Surrogate-model predictions

Q: What does ML-predicted r²SCAN+rVV10 give for a rhombohedral NiS(112̄0)/bcc Na(100) junction?
A: The interface separation energy is 1.86 J m-2.

Q: What does ML-predicted r²SCAN+rVV10 give for a trigonal HfTe₂(0001)/hexagonal K₃Sb(0001) junction (remark: this method failed a lab check: work of separation)?
A: The interface separation energy is 0.45 J m-2.

Q: What does ML-predicted r²SCAN+rVV10 give for a cubic CoGa(110)/chalcopyrite CuAlTe₂(110) junction (remark: this method failed a lab check: work of separation)?
A: The interface separation energy is 1.21 J m-2.

Q: What does ML-predicted r²SCAN+rVV10 give for a fcc Pd(100)/orthorhombic CaZrO₃(001) junction (remark: this method failed a lab check: work of separation)?
A: The interface separation energy is 1.53 J m-2.

Q: What does ML-predicted r²SCAN+rVV10 give for a hexagonal Mg(0001)/C15 YNi₂(111) junction?
A: The interface separation energy is 2.22 J m-2.

Task: estimate the ML-predicted r²SCAN+rVV10 result for a cubic FeCo(110)/rhombohedral BaGeF₆(112̄0) junction (remark: this method failed a lab check: work of separation).
Answer: interface separation energy 0.6 J m-2

Task: estimate the ML-predicted r²SCAN+rVV10 result for Pnma Ni2Si(101) on P4/mmm PdHg(110).
Answer: interface separation energy 2.9 J m-2

Q: What does ML-predicted r²SCAN+rVV10 give for a hexagonal Hf₂S(0001)/hexagonal AlB₂(101̄2) junction?
A: The interface separation energy is 3.99 J m-2.

Q: What does ML-predicted r²SCAN+rVV10 give for a δ-Ni₂Si(100)/bcc Nb(100) junction?
A: The interface separation energy is 4.64 J m-2.

Q: What does ML-predicted r²SCAN+rVV10 give for a cubic LaPb₃(100)/B₂₇-TiB(001) junction?
A: The interface separation energy is 2.29 J m-2.

Task: estimate the ML-predicted r²SCAN+rVV10 result for a B20 PdGa(110)/rock-salt MgO(100) junction (remark: this method failed a lab check: work of separation).
Answer: interface separation energy 0.64 J m-2

Q: What does ML-predicted r²SCAN+rVV10 give for P63/mmc Ti2InN(0001) on Fm-3m LaP(100) (remark: this method failed a lab check: work of separation)?
A: The interface separation energy is 2.58 J m-2.